Approximate values from a learned model for materials that may not exist (not simulated directly):

| Compound | Space group | Theory | Hole eff. mass [m_0] |
|---|---|---|---|
| nickel tin bromide NiSnBr4 | R-3m | ML-r2SCAN+U+rVV10 | 1.70 |
| DyAlH2O4 | Pmn2_1 | ML-DFT (r2SCAN) | 2.70 |